Calculated results with some random noise added

With approximate HSE06, we obtain for an extra, interstitial H atom paired with a H atom at an interstitial site in rutile TiO2 (remark: sensitive to the host's soft mode) a binding energy (positive if they attract) (H_i(+1) + H_i(+1) → H_i–H_i(+2)) of -0.12 eV. Calculations on the Ga_Ge-Ga_Ge pair in germanium with approximate HSE06 (remark: Ga_Ge–Ga_Ge(-1) may not be converged) yield a binding energy (positive if they attract) (Ga_Ge(-1) + Ga_Ge(-1) + h⁺ → Ga_Ge–Ga_Ge(-1)) of -0.38 eV.